ML-r2SCAN+rVV10 gives P6₃/mmc Zr₂InN(0001)/P3₁21 AlPO₄(10-10) (remark: this method failed a lab check) a W_sep of 1.52 J m⁻².

ML-r2SCAN+rVV10 gives Pnma Ca₂GeO₄(100)/P4/mmm K₂PtCl₄(111) (remark: this method failed a lab check) a W_sep of 0.58 J m⁻².

ML-r2SCAN+rVV10 gives I-42d ZnSiAs₂(110)/Fd-3m Si(111), fit 3 (remark: this method failed a lab check) a W_sep of 1.91 J m⁻².

ML-r2SCAN+rVV10 gives Pm-3m SrHg(110)/P4/nmm LaSF(101), fit 4 (remark: this method failed a lab check) a W_sep of 1.04 J m⁻².

ML-r2SCAN+rVV10 predicts that Pm-3m HoTl(110)/P6₃/mmc Re(10-10) (remark: this method failed a lab check) has a W_sep of 3.40 J m⁻².

ML-r2SCAN+rVV10 gives Im-3m Na(110)/Fd-3m ZnGa₂O₄(111) (remark: this method failed a lab check) a W_sep of 2.14 J m⁻².

ML-r2SCAN+rVV10 gives F-43m CdTe(110)/Pnma GdScO₃(100) (remark: this method failed a lab check) a W_sep of 0.58 J m⁻².

ML-r2SCAN+rVV10 gives P-6m2 TaN(11-20) on P42/mnm SnO2(101) (remark: this method failed a lab check) a W_sep of 3.96 J m⁻².

ML-r2SCAN+rVV10 predicts that P63mc AlN(10-10) on I-42m Cu2ZnGeSe4(001) (remark: this method failed a lab check) has a W_sep of 1.09 J m⁻².

ML-r2SCAN+rVV10 predicts that P-6m2 NbN(10-12)/Fd-3m Si(111), fit 2 (remark: this method failed a lab check) has a W_sep of 3.48 J m⁻².

ML-r2SCAN+rVV10 predicts that Pm-3m KMgF₃(110)/Pn-3m Cu₂O(110) (remark: this method failed a lab check) has a W_sep of 0.83 J m⁻².

ML-r2SCAN+rVV10 gives Fm-3m NbN(100) on F-43m InSb(111)A (remark: this method failed a lab check) a W_sep of 1.01 J m⁻².

ML-r2SCAN+rVV10 gives P-3m1 PtS₂(0001)/P6/mmm La₁₀Si₈O₃(10-10) (remark: this method failed a lab check) a W_sep of 1.57 J m⁻².

ML-r2SCAN+rVV10 gives R3m RbIO₃(11-20)/P6₃/mmc BN(0001) (remark: this method failed a lab check) a W_sep of 0.28 J m⁻².

ML-r2SCAN+rVV10 gives P-3m1 SiTe₂(0001)/P6₃/mmc Os(0001) (remark: this method failed a lab check) a W_sep of 2.26 J m⁻².

ML-r2SCAN+rVV10 predicts that R-3m RbLuS2(10-14) on I-42d CuGaSe2(110) (remark: this method failed a lab check) has a W_sep of 0.55 J m⁻².

ML-r2SCAN+rVV10 gives P4/mmm TaRu(101) on R-3c Ga2O3(01-12) (remark: this method failed a lab check) a W_sep of 2.95 J m⁻².

ML-r2SCAN+rVV10 predicts that Pm-3m VTc(111)/R-3c InF₃(10-14) (remark: this method failed a lab check) has a W_sep of 2.30 J m⁻².

ML-r2SCAN+rVV10 predicts that P6₃/mmc Co(10-10)/Fdd2 PdF₄(010) (remark: this method failed a lab check) has a W_sep of 4.21 J m⁻².

ML-r2SCAN+rVV10 gives Pnma SrZnO₂(001)/P-6m2 WC(10-10), fit 3 (remark: this method failed a lab check) a W_sep of 1.99 J m⁻².

ML-r2SCAN+rVV10 gives Pm-3m YMg(100) on Immm Na2PtO2(001) (remark: this method failed a lab check) a W_sep of 1.69 J m⁻².

ML-r2SCAN+rVV10 gives Pnma SrCO3(101) on R-3m SrZrN2(10-14) (remark: this method failed a lab check) a W_sep of 0.77 J m⁻².

ML-r2SCAN+rVV10 gives Fm-3m HoTe(100)/Pnma TiSi(110) (remark: this method failed a lab check) a W_sep of 1.44 J m⁻².

ML-r2SCAN+rVV10 gives Pnma TiSi(210)/P2₁/m ZrTe₃(001) (remark: this method failed a lab check) a W_sep of 0.83 J m⁻².

ML-r2SCAN+rVV10 predicts that F-43m TaRuSb(110)/Fd-3m La₂Hf₂O₇(110) (remark: this method failed a lab check) has a W_sep of 1.14 J m⁻².

ML-r2SCAN+rVV10 predicts that Pm-3m VIr₃(100)/Fm-3m GeTe(110) (remark: this method failed a lab check) has a W_sep of 3.22 J m⁻².

ML-r2SCAN+rVV10 predicts that I4/mmm Ba₂ZrS₄(001)/F-43m BAs(100) (remark: this method failed a lab check) has a W_sep of 0.97 J m⁻².

ML-r2SCAN+rVV10 gives I4/mmm CaO2(001) on I41/amd BaCu2O2(001) (remark: this method failed a lab check) a W_sep of 0.87 J m⁻².

ML-r2SCAN+rVV10 predicts that P4/mmm TiAlN2(001) [rock salt (100)] on F-43m ZnSe(111)B, fit 2 (remark: this method failed a lab check) has a W_sep of 1.49 J m⁻².

ML-r2SCAN+rVV10 predicts that Fdd2 Sr₃P₄(100)/Cmcm MgTi₂O₅(001) (remark: this method failed a lab check) has a W_sep of 1.00 J m⁻².

ML-r2SCAN+rVV10 gives P6/mmm BaAg₅(0001)/Pm-3m Ni₃Ge(100) (remark: this method failed a lab check) a W_sep of 2.87 J m⁻².

ML-r2SCAN+rVV10 predicts that Cmcm ScGe₂(010)/I4/mmm Sr₂ZnN₂(001) (remark: this method failed a lab check) has a W_sep of 1.38 J m⁻².